Neural-network predictions for materials that may not exist (not simulated directly)

ML-r2SCAN+rVV10 with HSE06 band edges run on TaBO4 (100) (I41/amd)/Hf2N2S (0001) (P-3m1) stack finished: valence band lineup (film measured from the substrate) = -2.66 eV
ML-r2SCAN+rVV10 with HSE06 band edges run on Li3N (10-10) (P6/mmm)/TlF (100) (Pbcm) stack finished: valence band lineup (film measured from the substrate) = 2.64 eV
ML-r2SCAN+rVV10 with HSE06 band edges run on GaP (110) (F-43m)/La2Sn2O7 (100) (Fd-3m) stack finished: valence band lineup (film measured from the substrate) = 2.44 eV
ML-r2SCAN+rVV10 with HSE06 band edges run on BaCO3 (001) (Pnma)/Li2O (111) (Fm-3m) stack finished: valence band lineup (film measured from the substrate) = -1.26 eV
ML-r2SCAN+rVV10 with HSE06 band edges run on CsAgO (100) (I4/m)/SrV2O6 (101) (Pnma) stack finished: valence band lineup (film measured from the substrate) = 2.36 eV
ML-r2SCAN+rVV10 with HSE06 band edges run on Fm-3m NaI(110) on F-43m InSb(110) finished: valence band lineup (film measured from the substrate) = -2.30 eV
ML-r2SCAN+rVV10 with HSE06 band edges run on Rb2S (111) (Fm-3m)/CuInSe2 (110) (I-42d) stack finished: valence band lineup (film measured from the substrate) = 0.07 eV
ML-r2SCAN+rVV10 with HSE06 band edges run on R-3m Sb2Te2Se(0001) on Pm-3m Ca3SnO(110) finished: valence band lineup (film measured from the substrate) = -0.88 eV
ML-r2SCAN+rVV10 with HSE06 band edges run on I4/m XeIF7(001) on Pna21 CdP2(100) finished: valence band lineup (film measured from the substrate) = -3.13 eV
ML-r2SCAN+rVV10 with HSE06 band edges run on MgTi2O5 (001) (Cmcm)/Li3TaO4 (001) (C2/c) stack finished: valence band lineup (film measured from the substrate) = 0.25 eV
ML-r2SCAN+rVV10 with HSE06 band edges run on P63/mmc BaNiO3(10-10) on Pnma Sr3SiO(010) finished: valence band lineup (film measured from the substrate) = -2.91 eV
ML-r2SCAN+rVV10 with HSE06 band edges run on PbF2 (111) (Fm-3m)/MgSb2O6 (001) (P42/mnm) stack, fit 3 finished: valence band lineup (film measured from the substrate) = -0.24 eV
ML-r2SCAN+rVV10 with HSE06 band edges run on LaCrO3 (100) (Pnma)/SiO2 (10-10) (P3221) stack finished: valence band lineup (film measured from the substrate) = 2.63 eV
ML-r2SCAN+rVV10 with HSE06 band edges run on BiVO4 (010) (C2/c)/Li3NbO4 (110) (I-43m) stack finished: valence band lineup (film measured from the substrate) = 0.38 eV
ML-r2SCAN+rVV10 with HSE06 band edges run on YTaO4 (001) (P2/c)/Te2O5 (100) (P21) stack finished: valence band lineup (film measured from the substrate) = -0.10 eV
ML-r2SCAN+rVV10 with HSE06 band edges run on Pnma SrGd2O4(001) on I41/a SrMoO4(001) (remark: 4f levels left out) finished: valence band lineup (film measured from the substrate) = 1.60 eV
ML-r2SCAN+rVV10 with HSE06 band edges run on SrSe (100) (Fm-3m)/GdAlO3 (001) (Pnma) stack (remark: 4f levels left out) finished: valence band lineup (film measured from the substrate) = 2.13 eV
ML-r2SCAN+rVV10 with HSE06 band edges run on GaAs (110) (F-43m)/KNbO3 (010) (Amm2) stack finished: valence band lineup (film measured from the substrate) = 3.46 eV
ML-r2SCAN+rVV10 with HSE06 band edges run on NaHoS2 (10-14) (R-3m)/SnTe (100) (Fm-3m) stack (remark: 4f levels left out) finished: valence band lineup (film measured from the substrate) = -2.22 eV
ML-r2SCAN+rVV10 with HSE06 band edges run on R-3m Ba3As2O8(01-12) on Cmcm BaCu4S3(011) finished: valence band lineup (film measured from the substrate) = -3.38 eV
ML-r2SCAN+rVV10 with HSE06 band edges run on Mg2Si (110) (Fm-3m)/AgAlTe2 (101) (I-42d) stack finished: valence band lineup (film measured from the substrate) = 0.90 eV
ML-r2SCAN+rVV10 with HSE06 band edges run on Sr3GeO (100) (Pnma)/Mg3NF3 (100) (Pm-3m) stack finished: valence band lineup (film measured from the substrate) = 3.87 eV
ML-r2SCAN+rVV10 with HSE06 band edges run on AlTaO4 (001) (Pbcn)/YNbO4 (010) (C2/c) stack finished: valence band lineup (film measured from the substrate) = 0.34 eV
ML-r2SCAN+rVV10 with HSE06 band edges run on Bi2Al4O9 (100) (Pbam)/Ge (110) (Fd-3m) stack, fit 4 finished: valence band lineup (film measured from the substrate) = -2.78 eV